README: all listed values are machine-learned estimates of what the stated method would give and should not be cited as calculations or measurements. Some random noise has been added.

The estimated HSE06 complex binding energy (sum of the two neutral formation energies minus that of the neutral pair) for the first-neighbour pair formed by a single C atom replacing O and a single Co interstitial in rutile GeO2 is 3.9 eV.
Here the pair binding energy (neutral charge states, negative if unbound) for the 1NN complex of the Na interstitial with a single H atom replacing O in Hf0.5Zr0.5O2 in hafnia's polar orthorhombic form, with Hf and Zr in alternate (001) planes is given by estimated HSE06 as 2.3 eV.
Estimated HSE06 puts the defect binding energy (pair and separate parts all uncharged, positive means bound) for the B-on-Zn substitution in the first coordination shell of an extra Nb atom between lattice sites in ZnO (P63mc) at 2.0 eV.
Question: For an extra O atom between lattice sites in the first coordination shell of the As-on-Si substitution in Si2N2O (Cmc21), what is the pair dissociation energy (energy needed to split the neutral pair into isolated neutral defects) in estimated HSE06? Answer: 4.14 eV.
The predicted pairing energy (isolated neutral defects minus neutral pair, positive if bound) for a defect pair in ZrSiO4 (I41/amd) with a single Li interstitial next to a single W interstitial, using estimated HSE06, is -0.03 eV.
[estimated HSE06] The pair binding energy (energy of the isolated neutral defects minus that of the neutral pair) for an interstitial Zr atom adjacent to Li at a site normally held by Y in bixbyite Y2O3 is 9.61 eV.
If estimated HSE06 is used for one Ti atom in an interstitial position next to Cr substituting for Zn in zinc-blende ZnSe, the resulting pair binding energy (neutral charge states, negative if unbound) is about 2.4 eV.
Within estimated HSE06, the pair binding energy for a single Ti interstitial immediately neighbouring one Na atom in place of a host Zn atom in ZnTe (F-43m) (remark: all defects neutral) comes to 2.6 eV.
Evaluating the binding energy for interstitial Ag in the first coordination shell of the Te_Se substitutional defect in ZnSe (remark: all defects neutral) with estimated HSE06 gives 0.8 eV.
In this work, the defect binding energy (pair and separate parts all uncharged, positive means bound) for a complex of one Re atom in place of a host W atom and a single Mn atom replacing W at nearest-neighbour separation in bulk 2H-WS2 at the estimated HSE06 level is about 0.28 eV.
This section concerns a vacancy on the Al sublattice with one C atom in an interstitial position as its nearest neighbour in rhombohedral LaAlO3, whose neutral-pair binding energy in estimated HSE06 is about 5.60 eV.
The pair stabilization energy (energy saved by combining two neutral defects into a neutral complex) that estimated HSE06 assigns to a pair of adjacent defects in zircon, ZrSiO4 comprising Bi occupying one O site and Ag at an interstitial site is 3.8 eV.
This section concerns one C atom in place of a host O atom in the first coordination shell of the O monovacancy in hexagonal La2O3, whose defect-pair binding energy (all species neutral, positive for attraction) in estimated HSE06 is 3.0 eV.
The neutral-pair binding energy obtained with estimated HSE06 for the Ru_Ga substitutional defect and P occupying one As site on neighbouring sites in GaAs (F-43m) is about 0.6 eV.
Turning to cuprite Cu2O containing an interstitial C atom and Te at a site normally held by O as nearest neighbours, the estimated HSE06 neutral-pair binding energy (positive when the pair is more stable than its separate neutral parts) amounts to 0.2 eV.
